Surrogate-model predictions

When a-Se0.37Ge0.23Sb0.2As0.2 is calculated with an ML model of a learned potential, the mass density is 4.92 g/cm³.

When the (010) surface of Ba2Cu2HfS5 (C2/m) (from the bulk band edges) is calculated with ML-r²SCAN+rVV10, the ionization potential (IP) is 3.94 eV.

When a-Te0.49Ge0.29Se0.22 is calculated with ML-r²SCAN+rVV10 (remark: a learned potential made the glass), the mass density is 5.04 g/cm³.

We ran ML-DFT-r2SCAN on a (110) slab of Ga2 Ge1 Ni3 (Imma) and found that its work function φ is 4.73 eV.

When Ca3 Ga1 In1 N4 (Cc) is calculated with ML-DFT-r2SCAN, the static dielectric constant is 16.1.

We ran ML-r²SCAN+rVV10 with HSE06 band edges on a L12 VRh3(111) contact to tetragonal Zr3GeO8(101) (remark: this method failed a lab check) and found that its barrier height ΦBn is 1.95 eV.

When H_i in O12 Pb4 Ti1 Zr3 (P1) (growth conditions most conducive to defect formation) is calculated with ML-r²SCAN with HSE06 band edges (remark: further charges may be stable), the defect formation enthalpy with the Fermi energy at midgap is 0.57 eV.

We ran ML-r²SCAN+rVV10 on Mg3 S2 Se6 Si1 (P31m) (remark: without LO-TO splitting) and found that its highest optical phonon frequency at Γ is 498 cm⁻¹.

When Pd alloyed with Li (T = 450 K) is calculated with ML-DFT-r2SCAN, the segregation free energy at grain boundaries (ΔF_seg) is -0.03 eV.

When the (130) surface of PbCuScSe2S (Cmcm) (from the bulk band edges) is calculated with ML-DFT-HSE06, the ionization potential (IP) is 5.13 eV.

When Cd2ZrSi4O12 (P21/m) is calculated with ML-DFT-r2SCAN, the shear elastic modulus is 45.7 GPa.

When Rh(001) on Li2SiO3(100) (lithium metasilicate structure) is calculated with ML-r²SCAN+rVV10 with HSE06 band edges, the barrier height ΦBn is 3.35 eV.